Estimates, from a fitted model

Columns: ML-estimated band gap [electronvolts]; ML-estimated room-temperature thermal conductivity [W/(m K)]; ML-estimated hardness [GPa]; ML-estimated incompressibility [GPa]
Ga0.8Y0.2O2, 4.58 4.40 9.7 166
Sm2SrO4, 5.04 2.03 6.3 112
NbZn4LiO7, 3.36 2.46 6.6 117
R-3m Cu0.3864Ag0.0336Bi2Se3, 0.63 0.63 1.16 44.2
Tl2LaO7F2, 2.80 1.25 3.27 80
Bi5Tb3O12, 2.80 1.50 4.37 78
Sr2SiSe4, 2.94 0.94 2.20 35.2
YH2PO5, 7.30 2.29 4.58 84
SnBaTe3, 0.52 0.439 1.29 26.0
Ta2Tl4O11, 2.41 3.59 5.5 159
Sn0.94Ge0.06Te, 0.24 2.05 0.61 37.7
I1.98Br0.02S4, 2.09 1.67 0.77 10.5
MgAl1.94In0.06S4, 4.06 2.24 3.56 71
ordered Sr1.5Ca0.5Be3CdN4, 2.55 3.22 8.1 107
K4Al0.8Ga3.2Si19, 1.14 7.8 5.7 67
cubic AgAlRb2Cl6 (Fm-3m), 4.91 0.53 0.97 24.4
K1.8Na0.2Ga2B2O7, 4.48 2.57 4.97 52
tetragonal EuV1.92BiB0.08O8 (I41/amd), 2.69 2.44 5.9 108
V0.155Sn0.83Se0.7S1.3, 1.28 1.46 1.58 28.0
GaSbTe3, 0.67 0.74 1.07 28.1
SmCaSrBr3, 1.58 2.98 1.30 28.7
EuTiRbSe4, 0.90 0.84 1.69 26.9
Sr2Mg2GeP2As2, 1.39 2.00 4.73 51
K2TeBr0.15I5.85, 1.42 0.459 0.67 14.0
orthorhombic Mn3SiNO7 (Pna21), 3.46 2.17 4.94 98
orthorhombic FeH2 (Pnma), 2.49 18.6 4.16 114
Cd5Te3Se3O20, 3.83 1.85 3.13 64
Ba3Sb2Mo4O16, 2.80 1.70 3.84 41.3
Ca3S2I2, 4.34 1.86 1.52 29.9
Si0.99Zr0.01, 1.02 49.5 9.6 95
CeHgGe0.8Pb0.2S4, 2.21 0.72 2.04 47.9
Sn2Sb2Te4Se, 0.51 0.479 0.68 36.6